Machine-learning estimates, not calculations

1. rock-salt NdSb(100) on top of tetragonal ZrAl₃(001): ML-estimated r2SCAN+rVV10 work of separation 1.43 J/m²
2. P4mm BaTiO3(100) on F-43m GaP(100): ML-estimated r2SCAN+rVV10 work of separation 1.34 J/m²
3. cubic YZn(100) on top of cubic MgS(100): ML-estimated r2SCAN+rVV10 (remark: this method failed a lab check: work of separation) work of separation 1.54 J/m²
4. orthorhombic ZrGe₂(010) on top of hexagonal Hf₅Al₃N(101̄0): ML-estimated r2SCAN+rVV10 work of separation 3.37 J/m²
5. tetragonal YSi₂(001) on top of orthorhombic Ba₃P₄(110): ML-estimated r2SCAN+rVV10 (remark: this method failed a lab check: work of separation) work of separation 1.14 J/m²
6. tetragonal TiGa₃(101) on top of bcc W(110): ML-estimated r2SCAN+rVV10 work of separation 4.04 J/m²
7. P213 PdGa(110) on Pbcn MgNb2O6(010): ML-estimated r2SCAN+rVV10 (remark: this method failed a lab check: work of separation) work of separation 1 J/m²
8. hexagonal Hf₅Si₃(101̄0) on top of rock-salt HgPo(110): ML-estimated r2SCAN+rVV10 work of separation 2.77 J/m²